These calculated values have been blurred a little, so none is exact

approximate HSE06 hybrid DFT predicts that Ca on Hf's site next to In on Hf's site in monoclinic HfO2 [P21/c] (remark: the host may rearrange around Ca_Hf–In_Hf(0); the host may rearrange around Ca_Hf(0)) has an association energy (Ca_{Hf}⁰ + In_{Hf}⁰ ⇌ (Ca_{Hf}–In_{Hf})⁰, > 0 is attractive) of 0.8 eV.
approximate HSE06 hybrid DFT predicts that a defect pair of Ti on the Zr site and a Zr vacancy (TiZr–VZr) in monoclinic ZrO2 (remark: some electrons of Ti_Zr–v_Zr(-5) may be the host's own; Ti_Zr–v_Zr(-5) may not be converged; Ti_Zr–v_Zr can rearrange into a lower defect; v_Zr can rearrange into a lower defect) has an association energy (Ti_{Zr}⁻¹ + V_{Zr}⁻⁴ ⇌ (Ti_{Zr}–V_{Zr})⁻⁵, > 0 is attractive) of -0.22 eV.
approximate HSE06 hybrid DFT predicts that a defect pair of In on the Ga site and an interstitial Li atom (In_{Ga}–Li_{i}) in GaN has an association energy (neutral defects, > 0 is attractive) of 0.25 eV.
approximate HSE06 hybrid DFT predicts that a defect pair of Hf on the Al site and Zn on the Al site (HfAl–ZnAl) in sapphire (Al2O3) has an association energy (Hf_{Al}⁰ + Zn_{Al}⁻¹ ⇌ (Hf_{Al}–Zn_{Al})⁻¹, > 0 is attractive) of -0.12 eV.